Surrogate-model predictions for materials that may not exist (not first-principles results):

NiB/BAs(110) interface; ML-r²SCAN; interface energy 1.47 J/m²
HfPd3/c-BN(110) interface; ML-r²SCAN; interface energy 3.90 J/m²
ScRu/CdSe(000-1) interface; ML-r²SCAN; interface energy -0.85 J/m²
MgRh/F-terminated diamond(001) interface; ML-r²SCAN; interface energy -3.01 J/m²
TaIr3/ZnTe(110) interface; ML-r²SCAN; interface energy 1.61 J/m²
LuSi/GaN(0001) interface; ML-r²SCAN; interface energy 0.12 J/m²
MoRh3/GaAs(110) interface; ML-r²SCAN; interface energy 0.69 J/m²
NiAl/Si(111) interface; ML-r²SCAN; interface energy 0.78 J/m²
Yb3Si5/GaN(10-10) interface; ML-r²SCAN; interface energy 0.93 J/m²
YRh2 on InAs(001); ML-r²SCAN; interface energy 0.12 J/m²
Pd5B2/Si(111) interface; ML-r²SCAN; interface energy -0.17 J/m²
PtTe/6H-SiC(000-1) interface; ML-r²SCAN; interface energy 0.72 J/m²
TiZn2/AlGaN2(10-10) interface; ML-r²SCAN; interface energy 0.34 J/m²
IrO2 on Si(111); ML-r²SCAN; interface energy -5.68 J/m²
Au5Sn on O-terminated diamond(001); ML-r²SCAN; interface energy -1.28 J/m²
HfC/CdS(10-10) interface; ML-r²SCAN; interface energy 0.19 J/m²
LaC2 on GaAs(001); ML-r²SCAN; interface energy -0.48 J/m²
ScSb/Ga2AsSb(110) interface; ML-r²SCAN; interface energy 0.50 J/m²
Pd/N-terminated diamond(001) interface; ML-r²SCAN; interface energy 3.98 J/m²
Sn/BAs(001) interface; ML-r²SCAN; interface energy 0.48 J/m²
RuB2/InGaAs2(001) interface; ML-r²SCAN; interface energy 1.54 J/m²
Ti5Sn3/BP(001) interface; ML-r²SCAN; interface energy 0.63 J/m²
ScGe/6H-SiC(000-1) interface; ML-r²SCAN; interface energy 1.73 J/m²
ScPd2Ga on 4H-SiC(000-1); ML-r²SCAN; interface energy 1.42 J/m²